Estimates for ideal, clean interfaces

| compound | theory | remark | separation work [J m⁻²] |
|---|---|---|---|
| monoclinic Sr2Ru3O10(10-1)/cubic YNi2(100) interface | ML-estimated r²SCAN+rVV10 | - | 3.88 |
| hexagonal HfB2(0001)/rhombohedral Sb2Te3(0001) interface | ML-estimated r²SCAN+rVV10 | this method failed a lab check: work of separation | 2.12 |